{"formula": "monoclinic Ba₃Sb₂S₇", "sg": "C2/c", "case": "(001)-oriented surface, from the bulk band edges", "xc": "ML-r2SCAN+rVV10", "ionization potential [eV]": 4.88}